Estimates from a network trained on simulations for materials that may not exist.

Ti host with Ta solute at T = 400 K by ML-DFT-r2SCAN => free energy of solute segregation to grain boundaries -0.2 eV